NiPtAs<sub>4</sub>(10-1) slab (P2<sub>1</sub>/c) by ML-r²SCAN → surface energy 1.13 J/m2